None of the values below was calculated or measured; each is a machine-learned estimate of what the named method would yield. Some random noise has been added.

Next is the Br-on-Si substitution and the F-on-Si substitution on neighbouring sites in SiGe, ordered as zinc blende (the real alloy is random) (remark: all defects neutral), where ML-estimated HSE06 puts the defect-defect binding energy at 2.32 eV.
The predicted interstitial trapping energy for an extra Cr atom between lattice sites trapped by a monovacancy with one Mg substituted in its first shell in Ge (remark: all defects neutral), using ML-estimated HSE06, is 2.2 eV.
This section concerns the 1NN complex of an extra Ta atom between lattice sites with interstitial Hf in SiGe, whose neutral complex binding energy in ML-estimated HSE06 is 1.5 eV.
The ML-estimated HSE06 value of the interstitial binding energy (relative to the existing neutral cluster and a distant neutral interstitial, positive if bound) for the complex formed when the Li_i defect joins the vacancy-dopant cluster Be3V in Ge (Fd-3m) is 1.4 eV.
With exchange and correlation described by ML-estimated HSE06, the pairwise binding energy for SiGe, ordered as zinc blende (the real alloy is random) containing Na substituting for Ge and a single Au atom replacing Si as nearest neighbours (remark: all defects neutral) is 1.9 eV.
Going by ML-estimated HSE06, the defect binding energy (pair and separate parts all uncharged, positive means bound) for a pair of adjacent defects in Si (Fd-3m) comprising the Co interstitial and one Au atom in an interstitial position should be 1.3 eV.
Next is the nearest-neighbour configuration of the W_i defect and Zn at a site normally held by Si in Si (Fd-3m), where ML-estimated HSE06 puts the defect binding energy (pair and separate parts all uncharged, positive means bound) at 1.65 eV.
Applied to the centre in SiGe (F-43m) resulting from the capture of a single W interstitial by a vacant Si site (remark: all defects neutral), ML-estimated HSE06 gives the pairwise binding energy as about 2.2 eV.
The ML-estimated HSE06 data give the total association energy (energy released when the vacancy and all dopants come together, all species neutral) for the vacancy-centred InGa2V cluster in germanium as 2.42 eV.
As for interstitial Ni added to a dopant-vacancy complex of composition C2V in silicon, the interstitial trapping energy (energy before capture minus energy after, neutral charge states throughout) with ML-estimated HSE06 comes out at about 2.5 eV.
For the neutral complex binding energy of the Au interstitial paired with the Zr_i defect at nearest-neighbour distance in germanium, ML-estimated HSE06 yields about 1.8 eV.
ML-estimated HSE06 puts the defect-pair binding energy for a defect pair in SiGe with substitutional Cu on the Si site next to the Ru_Ge substitutional defect (remark: all defects neutral) at 1.0 eV.
Within the ML-estimated HSE06 approximation, the full dissociation energy (cost of separating the cluster into a vacancy and individual dopants, all neutral) for a vacancy whose nearest neighbours include three S in Ge takes the value 6.3 eV.
